Estimated by a model fitted to DFT

body-centered cubic molybdenum (100) with a cubic PtAl (110) overlayer by surrogate r²SCAN+rVV10 → ideal work of separation 4.1 J/m²